{"formula": "amorphous Ge₀.₀₉Sb₀.₄₈Se₀.₀₇S₀.₃₆", "xc": "ML-r²SCAN with HSE06's shift", "remark": "a learned potential made the glass; this method failed a lab check", "predicted optical band gap (Tauc) [eV]": 0.73}
{"formula": "amorphous BAlOxNy (B:Al = 63:37, O:N = 52:48)", "xc": "ML-r²SCAN with HSE06's shift", "remark": "a learned potential made the glass; this method failed a lab check", "predicted optical band gap (Tauc) [eV]": 4.93}
{"formula": "amorphous W80P14Co6 oxynitride with 42% N", "xc": "ML-r²SCAN with HSE06's shift", "remark": "a learned potential made the glass; this method failed a lab check", "predicted optical band gap (Tauc) [eV]": 3.06}
{"formula": "amorphous Sn₀.₄₅Si₀.₂₉W₀.₁₈Ga₀.₀₈O₂.₁₄", "xc": "ML-r²SCAN with HSE06's shift", "remark": "a learned potential made the glass; this method failed a lab check", "predicted optical band gap (Tauc) [eV]": 3.89}
{"formula": "amorphous Ta50Ga50 oxide", "xc": "ML-r²SCAN with HSE06's shift", "remark": "a learned potential made the glass; this method failed a lab check", "predicted optical band gap (Tauc) [eV]": 4.86}
{"formula": "amorphous Si₀.₆₈Ta₀.₁₇Al₀.₁₅O₂.₀₁", "xc": "ML-r²SCAN with HSE06's shift", "remark": "a learned potential made the glass; this method failed a lab check", "predicted optical band gap (Tauc) [eV]": 5.30}
{"formula": "amorphous Hf₀.₀₅As₀.₆Sb₀.₂₃S₀.₁₂", "xc": "ML-r²SCAN with HSE06's shift", "remark": "a learned potential made the glass; this method failed a lab check", "predicted optical band gap (Tauc) [eV]": 0.63}
{"formula": "a-(TiO₂)₀.₇₂₈(MgO)₀.₁₈₅(Al₂O₃)₀.₀₈₇", "xc": "ML-r²SCAN with HSE06's shift", "remark": "a learned potential made the glass; this method failed a lab check", "predicted optical band gap (Tauc) [eV]": 4.16}
{"formula": "amorphous Ca–Te (40 at.% Ca and 60 at.% Te)", "xc": "ML-r²SCAN with HSE06's shift", "remark": "a learned potential made the glass; this method failed a lab check", "predicted optical band gap (Tauc) [eV]": 2.04}
{"formula": "amorphous As₀.₂₁P₀.₁₈Te₀.₆₁", "xc": "ML-r²SCAN with HSE06's shift", "remark": "a learned potential made the glass; this method failed a lab check", "predicted optical band gap (Tauc) [eV]": 0.60}
{"formula": "amorphous Se92Ti5Hf3 oxide", "xc": "ML-r²SCAN with HSE06's shift", "remark": "a learned potential made the glass; this method failed a lab check", "predicted optical band gap (Tauc) [eV]": 4.17}
{"formula": "amorphous Sr52Hf48 oxide", "xc": "ML-r²SCAN with HSE06's shift", "remark": "a learned potential made the glass; this method failed a lab check", "predicted optical band gap (Tauc) [eV]": 5.22}